Estimates from a network trained on simulations for known or invented materials (not calculations)

Y4PdTe2Ba (P2/m) by ML-r2SCAN+rVV10 -> product of resistivity and mean free path 32 ×10⁻¹⁶ Ω m²
Na₂PtH₆ (#225), substitutional Mg on the Na site by ML-HSE06 hybrid DFT (remark: further charges may be stable) -> donor level (+1/0) below Ec 0.1 eV
Te₃(PO₄)₂ (#15) by ML-r2SCAN meta-GGA -> electron polaron effective mass 5 m_0
praseodymium niobate (PrNbO₄) (#141), calculated at 300 K by ML-r2SCAN meta-GGA -> lattice thermal conductivity at a grain size of 100 nm 5 W/(m·K)
C2/c Nb2O5(001) on Cmc21 Bi2SiO5(100) by ML-r2SCAN+rVV10 -> interface dipole 0.6 eV
platinum pyrophosphate (PtP₂O₇) (#6) by ML-r2SCAN shifted to the HSE06 gap -> Abbe number 20
CaLa4Zn8 (I4/mmm) by ML-r2SCAN meta-GGA -> elastic tensor component C44 20 GPa
Au₂LiSe₃ (#43) by ML-r2SCAN+rVV10 -> volume per atom 23 Å3/atom
Sc₃TcGa₂ (#65) by ML-r2SCAN meta-GGA -> Poisson ratio (ν) 0.28
C₅H₅BBrF₄N (#15) by ML-r2SCAN+rVV10 -> estimated band gap with SOC 3.7 eV
Sc₂UO₆ (#190) by ML-r2SCAN meta-GGA -> magnitude of the hydrostatic piezoelectric coefficient dh 0.6 pC/N
Si₉Tc₂Ge₆Mo₃Se₄₀ (#1) by ML-r2SCAN+rVV10 -> vib. free energy (600 K) -156 meV per atom
Na₂NpZrTe₄ (#10) by ML-r2SCAN+rVV10 -> E_form (SOC) -1.2 eV/atom
Ba₃S (#166) by ML-r2SCAN+rVV10 -> DOS at the Fermi level 0.8 per eV per atom
R3̄ Ba₂BiSbO₆(011̄2)/Fd3̄m Ge(110) heterostructure, lattice match 3 by ML-r2SCAN+rVV10 with HSE06 band edges -> conduction band discontinuity ΔEc (positive if higher in Ba₂BiSbO₆) 0.5 eV
CaMn₂As₂ (#2) by ML-r2SCAN+rVV10 shifted to the HSE06 gap -> direct absorption onset at α = 1 μm⁻¹ 1.5 eV
MgCuSiO₄ (#91) by ML-HSE06 hybrid DFT -> estimated lowest direct bandgap 3.9 eV
ScLu₂OsO₇ (#38) by ML-r2SCAN meta-GGA -> net magnetization 0.00 μB per atom
Ir₂Pt₃Zn₃ (#71) by ML-r2SCAN meta-GGA -> product of resistivity and mean free path 14 ×10⁻¹⁶ Ω m²
C₁₂H₂₄B₂Cl₈Li₅AcO₂₁ (#155) by ML-r2SCAN+rVV10 -> m*_DOS,h 14 m_0
CuIn4O7 (C2/c), at 300 K by ML-r2SCAN meta-GGA -> thermal-conductivity-weighted median phonon group velocity 2.7 km/s
amorphous 74.6HfO₂·18.3Nb₂O₅·7.1SrO by ML-r2SCAN+rVV10 (remark: a learned potential made the glass) -> average cation coordination number 6.3
AgIrS₂ (#148), calculated at 300 K by ML-r2SCAN meta-GGA -> lattice thermal conductivity at a grain size of 100 nm 5 W/(m·K)
Li₄CrNbW₂O₁₂ (#1) by ML-r2SCAN+U -> DOS effective mass md* of the conduction band 1.4 m_0